According to ML-r2SCAN, La2Rh2Zn in No. 89 has a Drude plasma energy ħΩ_p of 2.9 eV.
According to ML-r2SCAN, Pb2ZnCrO6 in I4/m has a Drude plasma energy ħΩ_p of 1.8 eV.
According to ML-r2SCAN+rVV10, Rb3Sr9Tl6Ga2Bi16 in C2/m has a Drude plasma energy ħΩ_p of 1.9 eV.
At the ML-r2SCAN level, BaNiGa3 in No. 63 shows a Drude plasma energy ħΩ_p of 3.6 eV.